ML-r²SCAN with HSE06's shift predicts that Si0.87In0.08Y0.05O1.94 glass (remark: a learned potential made the glass; this method failed a lab check) has a predicted Tauc gap of 5.67 eV.
ML-r²SCAN with HSE06's shift gives Ti0.7W0.15La0.15O2.08 glass (remark: a learned potential made the glass; this method failed a lab check) a predicted Tauc gap of 4.06 eV.
ML-r²SCAN with HSE06's shift gives Te0.67Sr0.33O1.67 glass (remark: a learned potential made the glass; this method failed a lab check) a predicted Tauc gap of 3.80 eV.
ML-r²SCAN with HSE06's shift predicts that S0.41Te0.4Ag0.19 glass (remark: a learned potential made the glass; this method failed a lab check) has a predicted Tauc gap of 0.52 eV.
ML-r²SCAN with HSE06's shift gives Al0.47Ca0.41Ba0.12O1.24 glass (remark: a learned potential made the glass; this method failed a lab check) a predicted Tauc gap of 5.20 eV.
ML-r²SCAN with HSE06's shift gives amorphous Al69Ge31 oxide (remark: a learned potential made the glass; this method failed a lab check) a predicted Tauc gap of 4.67 eV.
ML-r²SCAN with HSE06's shift gives amorphous Ge12Bi70Se18 (remark: a learned potential made the glass; this method failed a lab check) a predicted Tauc gap of 0.66 eV.
ML-r²SCAN with HSE06's shift predicts that amorphous Si24Te49Se27 (remark: a learned potential made the glass; this method failed a lab check) has a predicted Tauc gap of 1.11 eV.
ML-r²SCAN with HSE06's shift gives Nb0.4Ti0.35Zr0.25O2.2 glass (remark: a learned potential made the glass; this method failed a lab check) a predicted Tauc gap of 4.16 eV.
ML-r²SCAN with HSE06's shift predicts that Ta0.49Sr0.46Al0.05O1.76 glass (remark: a learned potential made the glass; this method failed a lab check) has a predicted Tauc gap of 5.19 eV.
ML-r²SCAN with HSE06's shift predicts that Te0.44As0.33Sb0.23 glass (remark: a learned potential made the glass; this method failed a lab check) has a predicted Tauc gap of 0.61 eV.
ML-r²SCAN with HSE06's shift predicts that Al0.76Ta0.17Ba0.07O1.64 glass (remark: a learned potential made the glass; this method failed a lab check) has a predicted Tauc gap of 5.20 eV.
ML-r²SCAN with HSE06's shift predicts that Si0.33Hf0.24Sc0.23Ta0.2O1.98 glass (remark: a learned potential made the glass; this method failed a lab check) has a predicted Tauc gap of 5.28 eV.
ML-r²SCAN with HSE06's shift gives B0.5La0.43Ge0.07O1.54 glass (remark: a learned potential made the glass; this method failed a lab check) a predicted Tauc gap of 6.10 eV.
ML-r²SCAN with HSE06's shift predicts that amorphous Al43Ba27Hf19La11 oxynitride with 22% N (remark: a learned potential made the glass; this method failed a lab check) has a predicted Tauc gap of 3.95 eV.
ML-r²SCAN with HSE06's shift predicts that aluminum hafnium oxynitride glass (Al0.51Hf0.49O0.801N0.629) (remark: a learned potential made the glass; this method failed a lab check) has a predicted Tauc gap of 3.77 eV.